Rough figures, taken from calculations and perturbed at random

1. cubic In2O3, complex of Mo in place of one In atom and Sn substituting for In: approximate HSE06 defect-pair binding energy for Mo_In(+2) + Sn_In(+1) → Mo_In–Sn_In(+3) -0.67 eV
2. monoclinic HfO2, tantalum substituting for hafnium beside lutetium at a hafnium site: approximate HSE06 binding energy for Lu_Hf(-1) + Ta_Hf(0) → Lu_Hf–Ta_Hf(-1) -0.11 eV
3. SiC (space group P63mc), interstitial Pt diffusion, 4H, charge +2: approximate HSE06 hopping barrier for long-range diffusion (within the (0 0 1) plane) 2.22 eV
4. α-Al2O3, complex of germanium at an aluminum site and yttrium on the aluminum site: approximate HSE06 (remark: Ge_Al–Y_Al(-3) may not be converged; some electrons of Ge_Al–Y_Al(-3) may be the host's own) thermodynamic -1/-3 level above the valence band 7.45 eV
5. monoclinic ZrO2, N_O-Y_Zr complex: approximate HSE06 complex binding energy for total charge +3 1.3 eV
6. ZrN (space group Fm-3m), F(i), rock-salt: approximate r2SCAN migration energy (in all three dimensions) 1.93 eV
7. rutile GeO2, complex of antimony at a germanium site and a missing germanium atom: approximate HSE06 (remark: v_Ge can rearrange into a lower defect) binding energy (positive if they attract) (Sb_Ge(+1) + v_Ge(-3) → Sb_Ge–v_Ge(-2)) 1.06 eV
8. BN (space group F-43m), V_B defect as a nearest neighbour of the H_i defect: approximate HSE06 energy of the 0/-1 transition above the valence band top 2.23 eV
9. wurtzite AlN, interstitially diffusing Si in charge state +4: approximate HSE06 (remark: r2SCAN's barrier changed by +0.40 eV from the smaller supercell to the larger, so it may not be converged in the cell's size) hopping barrier for long-range diffusion (within the (0 0 1) plane) 2.58 eV
10. SiGe, +1 state of Fe interstitial, ordered zinc-blende, unpaired electrons: 3: approximate r2SCAN (remark: The search reached its limit of time before it had tried every likely hop, so a lower path is likelier than usual) migration barrier (in all three dimensions) 0.56 eV
11. α-quartz SiO2, B_Si-Li_i complex: approximate HSE06 transition level above valence band (+1/0) 0.85 eV